# Neural-network predictions for possibly hypothetical materials (not first-principles results)

Compound	Functional	Remark	Electron Schottky barrier [eV]
Pm-3m NdZn(110)/P63/mmc TlInS2(0001) interface	ML-r²SCAN+rVV10 with HSE06 band edges	this method failed a lab check; 4f levels left out	-0.27
R-3m As(0001)/I4/mmm CaO2(001) interface	ML-r²SCAN+rVV10 with HSE06 band edges	this method failed a lab check	3.08
P42/mnm RuO2(110)/P63/mmc MgMoN2(10-12) interface, coincidence cell 2	ML-r²SCAN+rVV10 with HSE06 band edges	this method failed a lab check	1.42
Im-3m Li(110)/F-43m GaP(110) interface	ML-r²SCAN+rVV10 with HSE06 band edges	this method failed a lab check	0.99
Fm-3m NiSi2(110)/P63mc GaN(11-20) interface	ML-r²SCAN+rVV10 with HSE06 band edges	this method failed a lab check	0.73
Cmcm ScSi(010)/Fd-3m La2Hf2O7(110) interface	ML-r²SCAN+rVV10 with HSE06 band edges	this method failed a lab check	1.40
R-3m PtCoO2(0001)/Fm-3m MgO(100) interface, coincidence cell 2	ML-r²SCAN+rVV10 with HSE06 band edges	this method failed a lab check	3.13
Pbam Ru5Si3(010)/F-43m ZnS(110) interface	ML-r²SCAN+rVV10 with HSE06 band edges	this method failed a lab check	1.34
Fm-3m Co(100)/R-3m BaGeF6(11-20) interface	ML-r²SCAN+rVV10 with HSE06 band edges	this method failed a lab check	1.86
Fm-3m CoSi2(111)/Amm2 BaTiO3(010) interface	ML-r²SCAN+rVV10 with HSE06 band edges	this method failed a lab check	0.09
I4/m Ti4O5(100) on Fm-3m CaF2(111)	ML-r²SCAN+rVV10 with HSE06 band edges	this method failed a lab check	1.76
I4/mcm W2B(101) on R-3c AlF3(10-11)	ML-r²SCAN+rVV10 with HSE06 band edges	this method failed a lab check	3.29
Pm-3m ZrRh3(110)/R-3m TlSbTe2(0001) interface	ML-r²SCAN+rVV10 with HSE06 band edges	this method failed a lab check	-0.13
Pm-3m ScPt(110) on R-3c AlF3(11-20)	ML-r²SCAN+rVV10 with HSE06 band edges	this method failed a lab check	2.82
Pnnm Pd2B(010) on Imma Zn2SnO4(001) [spinel (100)]	ML-r²SCAN+rVV10 with HSE06 band edges	this method failed a lab check	0.49
Fm-3m InTe(100)/Pmc21 AlGaN2(100) [wurtzite (11-20)] interface	ML-r²SCAN+rVV10 with HSE06 band edges	this method failed a lab check	1.96
I41/amd Zr9S2(001) on F-43m AlAs(110)	ML-r²SCAN+rVV10 with HSE06 band edges	this method failed a lab check	0.76
I4/mmm In(001) on Pnma GeSe(100)	ML-r²SCAN+rVV10 with HSE06 band edges	this method failed a lab check	0.58
Pm-3m TbHg(110)/R-3m Sr3V2O8(0001) interface	ML-r²SCAN+rVV10 with HSE06 band edges	this method failed a lab check; 4f levels left out	0.38
R-3m HgIn(11-20) on F-43m CdS(100)	ML-r²SCAN+rVV10 with HSE06 band edges	this method failed a lab check	0.30
Pm-3m NiAl(110)/F-43m GaSb(111)B interface, coincidence cell 2	ML-r²SCAN+rVV10 with HSE06 band edges	this method failed a lab check	0.60
Pnma NiSi(011)/F-43m AlSb(111)B interface	ML-r²SCAN+rVV10 with HSE06 band edges	this method failed a lab check	1.02
Fm-3m Al(111)/I4/mmm Ca2ZnN2(110) interface	ML-r²SCAN+rVV10 with HSE06 band edges	this method failed a lab check	0.18
P6/mmm LaZn5(10-10)/Pcca BiGaO3(001) interface	ML-r²SCAN+rVV10 with HSE06 band edges	this method failed a lab check	0.34
Pm-3m LaMg(110)/I4/mmm Ba2ZnN2(001) interface	ML-r²SCAN+rVV10 with HSE06 band edges	this method failed a lab check	0.20
C2/m CoGe(100)/Pbca ZnAs(100) interface	ML-r²SCAN+rVV10 with HSE06 band edges	this method failed a lab check	0.81
Pbcn W2C(010)/Pnma SrY2O4(001) interface	ML-r²SCAN+rVV10 with HSE06 band edges	this method failed a lab check	1.39
P21/m MoTe2(001)/R3c BiFeO3(11-20) interface	ML-r²SCAN+rVV10 with HSE06 band edges	this method failed a lab check	1.19
Im-3m Na(110)/P212121 Ag2SiO3(011) interface	ML-r²SCAN+rVV10 with HSE06 band edges	this method failed a lab check	0.17
Fm-3m LaMg3(111) on F-43m AlAs(110)	ML-r²SCAN+rVV10 with HSE06 band edges	this method failed a lab check	0.70
Fm-3m Cu(100)/Fm-3m NaH(100) interface	ML-r²SCAN+rVV10 with HSE06 band edges	this method failed a lab check	1.36
Fm-3m PtIn2(111)/P3121 GaAsO4(0001) interface	ML-r²SCAN+rVV10 with HSE06 band edges	this method failed a lab check	1.00